Estimates for ideal, clean interfaces

compound  method  remark  W$_{sep}$ [J/m²]
Pm-3m VIr3(111) on P63/mmc Dy(0001)  estimated r2SCAN+rVV10  -  4.24
HfTe$_3$ (001)/SrSnO$_3$ (001)  estimated r2SCAN+rVV10  this method failed a lab check: work of separation  0.4